| Formula | Theory | Remark | n-type barrier height [eV] |
|---|---|---|---|
| Pnma ZrPtGe(001) on R-3 CaSnO3(01-12) | ML-r2SCAN+rVV10 with HSE06 band edges | this method failed a lab check | 0.92 |